These calculated values have been blurred a little, so none is exact.

Result for Li as an interstitial at the interface of Ge on Si(110) (0.8×10¹⁴ per cm²), approximate r²SCAN level, impurity energy at the interface relative to the Ge interior: about 0.05 eV.
Going by approximate r²SCAN, the impurity energy at the interface relative to the Ge interior for Al_Ge or Al_Si at the Ge/Si(110) interface (0.8×10¹⁴ atoms/cm²) should be 0.0 eV.
The approximate HSE06 data give the metastable transition level ε(4+/3+) measured down from the CBM for S on O's site next to interstitial Li in monoclinic HfO2 (P21/c) (remark: a level of S_O–Li_i may be missing) as 4.9 eV.
The approximate r2SCAN (Ansatz, on a learned potential's structure, mesh ang: 32) functional places the segregation energy per defect for a Σ7(123) grain boundary in Cu with C at interstitial site 1 and C substituted at the tight site at about -0.72 eV.
In the approximate r2SCAN+rVV10 with HSE06 band edges description of monolayer Bi2Te3 stacked on monolayer MoSi2N4 (remark: this method failed a lab check: barrier for holes), the E_v(bottom layer) - E_v(top layer) is -0.63 eV.
Note on vacancy-assisted diffusion of substitutional F on O sites in tetragonal TiO2 (P4_2/mnm, rutile, 3+ charge state) (remark: The guest and the vacancy have formal charges of one sign, so they may repel, and be kept together only by the definition): migration energy (E_m) for three-dimensional transport with approximate HSE06 is 0.93 eV.
For diffusion of interstitial Ta in rhombohedral Al2O3 (R-3c, corundum, 5+ charge state) (remark: 1 of the search's elastic bands or relaxations gave no result, which could hide a lower path; In r2SCAN a form with the displaced host atom further from the guest, or the host further rearranged, lies up to 0.3 eV below the lowest compact form), the ΔE_m ([0 0 1] direction) expected from approximate HSE06 is about 5.17 eV.
Evaluating the E_v(film) - E_v(substrate) for a film of Sr3V2O8 (01-12) on KCl (110) with approximate r2SCAN+rVV10 with HSE06 band edges gives 0.15 eV.
The table lists the approximate r2SCAN+rVV10 unrelaxed interfacial cleavage energy for the Rh (110)–ZrNCl monolayer interface as 0.35 J m⁻².
Evaluating the 3D migration energy E_m (upper bound) for diffusion of interstitial Mo in tetragonal SnO2 (P4_2/mnm, rutile, 3+ charge state, unpaired electrons: 3) (remark: At the lowest form or the saddle a carrier is only weakly bound, and spreads over much of the supercell; If the spin changes on the way, to 1 unpaired electrons, the barrier in r2SCAN could be as low as 1.38 eV; If the spin changes on the way, to 1 unpaired electrons, the barrier in HSE06 could be as low as 1.51 eV) with approximate r²SCAN gives 1.93 eV.
